formula & space group & case & functional & remark & result \\
\hline
Cu3TeSe2 & Imm2 & (001) surface & ML-r2SCAN & - & E_surf 0.4 J m⁻² \\
TcRu electrode on amorphous ZrO₂, with 2 interfacial O atoms per nm² & - & - & ML-r2SCAN & a learned potential made the glass; this method failed a lab check & WF_eff 4.5 eV \\
Te₅₆S₂₉Sb₁₅ glass & - & - & ML-HSE06 & a learned potential made the glass & estimated bandgap without tail states 1.3 eV \\
TiFeIn & Cmcm & (112) surface plane & ML-PBEsol & - & E_surf 1.7 J m⁻² \\
SrO–ZrO₂–Ta₂O₅ glass (47.6 mol% SrO, 44.3 mol% ZrO₂, 8.1 mol% Ta₂O₅) & - & - & ML-r2SCAN+rVV10 & a learned potential made the glass & ΔE_f -3.4 eV/atom \\
Ac₃La₃B₂Se₁₂ & P1̄ & - & ML-r2SCAN & without LO-TO splitting & highest phonon wavenumber at q = 0 (without LO–TO splitting) 610 cm-1 \\
BaSn₂S₃ & P2₁/m & Caᵢ defect & an ML model of the study of a defect (r2SCAN+rVV10, against HSE06's band edges, with one trapped carrier's self-interaction removed) & further charges may be stable & formation energy of the defect with the Fermi level at mid-gap, under growth conditions that favour it 2.6 eV \\
lead bismuth oxyiodide & Cmcm & (010) surface plane & ML-r2SCAN & - & E_surf 0.2 J m⁻² \\
BeZnGe₂As₄ & I4̄ & V_As defect & ML-DD-RSH-CAM & further charges may be stable & (0/-) thermodynamic transition level above the valence band edge 0.5 eV \\
In0.6875Al0.3125As0.5625Sb0.4375/In0.875Ga0.125P0.75Sb0.25 on InAs(110) & - & - & ML-HSE06 + spin-orbit coupling & this method failed a lab check & ΔE_v (In₀.₆₈₇₅Al₀.₃₁₂₅As₀.₅₆₂₅Sb₀.₄₃₇₅ relative to In₀.₈₇₅Ga₀.₁₂₅P₀.₇₅Sb₀.₂₅) 0.2 eV \\
cubic ScS(100)/cubic ZrW₂(100) interface & - & - & ML-r2SCAN+rVV10 & this method failed a lab check & work of separation per unit area 2.6 J m⁻² \\
CaAl2As2O7 & R32 & (11-23) surface, from the bulk band edges & ML-r2SCAN & - & ionization potential 6.2 eV \\